lead hafnium nitride (PbHfN$_{2}$) (R$\bar{3}$m) | ML-r2SCAN+rVV10 | E$_{f}$ -0.93 eV atom⁻¹